Estimates, from a fitted model

Assume the ML-estimated Debye temperature of NbONi₂ is 547 K.
In contrast, Tb₂BPt₃ has an ML-estimated Debye temperature of 208 K.